# Values estimated by a neural network for known or invented materials

ML-HSE06 + spin-orbit coupling gives GaP0.375Sb0.625/Al0.875Ga0.125Sb on InP(110) (remark: this method failed a lab check) a valence band step from the second layer to the first layer of -0.1 eV.
ML-r2SCAN+rVV10 predicts that amorphous B$_{0.62}$Si$_{0.32}$Ca$_{0.06}$O$_{1.19}$N$_{0.3}$ (remark: a learned potential made the glass) has an E$_{form}$ of -2.3 eV atom⁻¹.
ML-r²SCAN gives amorphous Ge28Sb8Si3Se61 (remark: a learned potential made the glass) a dielectric constant κ (static) of 13.
ML-r2SCAN+rVV10 predicts that a dilute Sc dopant in elemental bismuth in R$\bar{3}$m, No. 166 has a solution energy referenced to the solute's elemental chemical potential of -0.1 eV.